Properties predicted by machine learning for materials that may not exist (not calculations):

ML-r2SCAN meta-GGA run on Sr₂AgSi (space group P2₁/m) finished: bulk resistivity × electron mean free path = 32.9 ×10⁻¹⁶ Ω m²
ML-r2SCAN meta-GGA run on Ir4Cu7 (space group P-1) finished: bulk resistivity × electron mean free path = 14.3 ×10⁻¹⁶ Ω m²